Estimates, from a fitted model

Each compound, then its ML-estimated band gap [eV]
cadmium indium bismuth telluride (Cd5InBiTe8), 0.97
strontium niobium cobalt oxide (Sr3Nb2CoO9), 2.39
Ge0.97Si0.03O, 2.51
tetragonal YAgSeO (P4/nmm, no. 129), 2.21
gallium tin copper sulfide (Ga0.99Sn0.01CuS2), 2.42
NaCoW2O8, 2.38
Sr1.674Mg0.05H2.447Cl, 3.62
Nb0.2Ta10.8Mn2O30, 3.40
strontium samarium chloride (Sr0.96Sm0.04Cl2), 7.27
Al4Co3P6O24, 4.32
Rb2SCl6, 2.57
rubidium zinc gallium sulfide (RbZn4Ga5S12), 3.28
RbLa2.82CdB0.18O6, 4.16
FeSb2S0.8Se0.2, 0.32
La3GeS6Br, 2.86
InRb2SbSe5, 1.90
cerium erbium copper sulfide (CeErCuS3), 1.55
Cu0.635Ga0.62Ge0.375S1.98Se0.02, 2.32
monoclinic Li0.3K0.7Be2As3O10 (C2/c, no. 15), 5.20
Fe0.568B2.272O4, 3.75
cesium iron selenide (CsFeSe2), 0.99
hexagonal FeBr3O9 (P63, no. 173), 2.42
sodium lithium scandium chloride (Na2LiScCl6), 5.41
CdFeIO2, 2.22
orthorhombic potassium niobium sodium selenide (K2NbNaSe4) (Fddd, no. 70), 2.46
RhI2.7F0.3, 1.17
Al1.9Bi0.1O3, 6.14
sodium zirconium telluride (Na2ZrTe3), 1.20
rubidium sodium samarium chloride (Rb2NaSmCl6), 6.26
Re4As6S2.95Se0.05, 0.88
Cs3TeC5Se5N5O2, 2.92
indium gallium mercury selenide (In1.9Ga0.1HgSe4), 1.41